| Crystal | Functional | Dens. [g/cm³] |
|---|---|---|
| amorphous Si58Sc27Al15 oxide | an ML model of a learned potential | 2.6 |
| amorphous Al0.5Si0.5O1.75 | an ML model of a learned potential | 2.5 |
| amorphous AlScTiOxNy (Al:Sc:Ti = 68:29:3, O:N = 72:28) | an ML model of a learned potential | 3.3 |
| amorphous Al0.84La0.09Y0.07O1.5 | an ML model of a learned potential | 3.5 |